Source of all values: a machine-learned model estimating the named method's output, not calculations or measurements. Some random noise has been added.

Here the relaxed film-substrate work of separation for an interface holding 6.2 atoms of boron per square nanometre between Co (0001) and baddeleyite-structured HfO₂ (111) (remark: this method failed a lab check: a work of adhesion's change between two substrates) is given by surrogate r2SCAN+rVV10 as about 1.0 J/m^2.
Property: dopant segregation energy (best interface site relative to the semiconductor interior, negative if the interface is preferred); system: an interface between Pt₃In and Si (001) containing selenium at a site normally held by Si (remark: an idealized interface); surrogate r²SCAN value: -1.61 eV.
The surrogate HSE06 functional places the E_bind for neutral pair from neutral constituents (positive if bound) for the copper-sodium pair (Cu_Si–Na_Ge) in zinc-blende SiGe (F-43m, alloy with ordered site occupancy) at 1.7 eV.
For the relaxed film-substrate work of separation of Ag (001) deposited over carbon at a coverage of 0.55 ML on Ti₂N (101) (remark: not checked against measurements), surrogate r²SCAN yields 1.49 J/m^2.
We report the surrogate HSE06 E$_{bind}$ (positive means attraction) for neutral defects for the complex formed by substitutional Ag on the Sc site and interstitial vanadium in cubic scandium oxide as 5.52 eV.
In the surrogate r²SCAN description of a single germanium atom replacing Si at the interface that Si (001) forms with Ga₀.₉Al₀.₁O₁.₅ (remark: an idealized interface; a learned potential made the glass), the interface segregation energy (referenced to the dopant inside the semiconductor, negative if the best interface site attracts it) is 0.3 eV.
If you need the interface segregation energy (referenced to the dopant inside the semiconductor, negative if the best interface site attracts it) for a single aluminum atom replacing Ge sitting between the Tl (hcp) film and the Ge (110) surface (remark: an idealized interface), surrogate r²SCAN gives -0.20 eV.
